Calculated results with some random noise added

compound; symmetry; system; functional; remark; result
m-zirconia; -; nearest-neighbor Si_Zr–Oᵢ pair; approximate HSE06 hybrid DFT; -; charge-state transition level (0/2-) referenced to the VBM 2.17 eV
monoclinic hafnium oxide; P2₁/c; nearest-neighbor Sn_Hf–Oᵢ pair; approximate HSE06 hybrid DFT; the host may rearrange around Sn_Hf–O_i(-4); charge-state transition level (2-/4-) referenced to the VBM 4.33 eV
Si2N2O; Cmc21; N on O's site; approximate HSE06 hybrid DFT; -; charge-state transition level (1+/0) referenced to the VBM 0.48 eV
diamond (carbon); -; nearest-neighbor B_C–Cᵢ pair; approximate HSE06 hybrid DFT; -; acceptor ionization energy (0/1-) 2.32 eV
sphalerite (zinc sulfide); -; nearest-neighbor Ag_Zn–Na_Zn pair; approximate HSE06 hybrid DFT; the host may rearrange around Ag_Zn–Na_Zn(+1); charge-state transition level (1+/0) referenced to the VBM 0.32 eV
alpha-alumina; -; nearest-neighbor Ca_Al–Hᵢ pair; approximate HSE06 hybrid DFT; -; charge-state transition level (0/2-) referenced to the VBM 6.14 eV
HfSiO4; I41/amd; Ti on Hf's site next to a vacancy of O; approximate HSE06 hybrid DFT; -; charge-state transition level (1-/2-) referenced to the VBM 6.09 eV
wurtzite GaN; P63mc; Cd on Ga's site next to Mg on Ga's site; approximate HSE06 hybrid DFT; -; acceptor ionization energy (0/1-) -0.05 eV
4H-silicon carbide; -; nearest-neighbor As_Si–Si_C pair; approximate HSE06 hybrid DFT; "As_Si–Si_C(+1) can rearrange into a lower defect; As_Si–Si_C can rearrange into a lower defect"; charge-state transition level (1+/1-) referenced to the VBM 2.82 eV
cubic Y2O3; Ia-3; interstitial H next to interstitial H; approximate HSE06 hybrid DFT; -; charge-state transition level (2+/0) referenced to the VBM 3.34 eV
cubic Sc2O3; Ia-3; Zr on Sc's site next to a vacancy of O; approximate HSE06 hybrid DFT; -; charge-state transition level (1-/2-) referenced to the VBM 5.65 eV
fluorite calcium fluoride; -; nearest-neighbor v_Ca–Hᵢ pair; approximate HSE06 hybrid DFT; the host may rearrange around v_Ca–H_i(+1); charge-state transition level (1+/0) referenced to the VBM 1.07 eV
HfZrO4; Pc; Al on Hf's site next to Al on Zr's site, an ordered alloy; approximate HSE06 hybrid DFT; the host may rearrange around Al_Hf–Al_Zr(0); charge-state transition level (0/2-) referenced to the VBM 1.39 eV
gallium arsenide; -; nearest-neighbor Mg_Ga–O_As pair; approximate HSE06 hybrid DFT; -; acceptor ionization energy (0/1-) 1.11 eV
wurtzite AlN; P63mc; Ga on Al's site next to Zr on Al's site; approximate HSE06 hybrid DFT; -; charge-state transition level (1+/0) referenced to the VBM 4.79 eV
silicon; -; nearest-neighbor Au_Si–C_Si pair; approximate HSE06 hybrid DFT; -; acceptor ionization energy (0/1-) 0.59 eV
β-silicon nitride; P6₃/m; nearest-neighbor C_Si–Mg_Si pair; approximate HSE06 hybrid DFT; -; charge-state transition level (1-/2-) referenced to the VBM 2.13 eV
anatase titanium dioxide; -; nearest-neighbor Mg_Ti–Mg_Ti pair; approximate HSE06 hybrid DFT; the host may rearrange around Mg_Ti–Mg_Ti(-1); charge-state transition level (1-/4-) referenced to the VBM 1.83 eV
alpha-quartz GeO2; P3121; N on O's site next to P on Ge's site; approximate HSE06 hybrid DFT; -; charge-state transition level (1+/0) referenced to the VBM 1.97 eV
bixbyite In2O3; Ia-3; Hf on In's site next to a vacancy of In; approximate HSE06 hybrid DFT; "Hf_In–v_In(+2) can rearrange into a lower defect; the host may rearrange around Hf_In–v_In(+2); the host may rearrange around Hf_In–v_In(+1)"; charge-state transition level (2+/1+) referenced to the VBM 0.58 eV
rhombohedral lanthanum aluminate; R3̄c; nearest-neighbor Ca_La–N_O pair; approximate HSE06 hybrid DFT; "Ca_La–N_O(+6) may not be converged; Ca_La–N_O(+5) may not be converged"; charge-state transition level (6+/5+) referenced to the VBM 0.13 eV
ZrSiO4; I41/amd; Al on Si's site; approximate HSE06 hybrid DFT; -; acceptor ionization energy (0/1-) 0.61 eV
germanium; -; nearest-neighbor Sn_Ge–v_Ge pair; approximate HSE06 hybrid DFT; -; charge-state transition level (1-/2-) referenced to the VBM 0.54 eV
alpha-quartz SiO2; P3221; Hf on Si's site next to N on O's site; approximate HSE06 hybrid DFT; -; charge-state transition level (2+/1+) referenced to the VBM 1.21 eV